Approximate values from a learned model for materials that may not exist.

When a-(La2O3)0.27(Nb2O5)0.261(Al2O3)0.209(TiO2)0.261 is calculated with ML-r2SCAN+rVV10 (remark: a learned potential made the glass), the density is 4.90 g/cm³. When amorphous Al55Cr22La19Hf4 oxynitride with 39% N is calculated with ML-r2SCAN+rVV10 (remark: a learned potential made the glass), the density is 4.65 g/cm³. When a-Hf43Si27As30 is calculated with ML-r2SCAN+rVV10 (remark: a learned potential made the glass), the density is 9.50 g/cm³. We ran ML-r²SCAN on amorphous W75B25 (remark: a learned potential made the glass) and found that its density is 16.65 g/cm³.